Estimates, from a fitted model

Columns: ML-estimated fundamental band gap [eV]; ML-estimated Debye temperature θ_D [K]; ML-estimated shear modulus [GPa]
Yb$_2$In$_2$Ag$_2$As$_8$O$_{27}$, 3.29, 350, 33.9
Nd(GaS$_2$)$_3$, 2.67, 290, 27.5
ZnSbSICl$_2$, 2.48, 160, 9.5
CdAg$_{0.7}$Cu$_{1.3}$GeTe$_4$, 0.73, 190, 17.6
Ga$_{1.96}$Ge$_{0.04}$O$_3$, 5.01, 560, 80
Te$_{1.7}$SbBiSe$_{1.3}$, 0.20, 170, 19.4
Ag0.06Cu0.94BS2, 3.54, 460, 60
TaCu$_3$Se$_{3.5}$Te$_{0.5}$, 2.12, 220, 22.4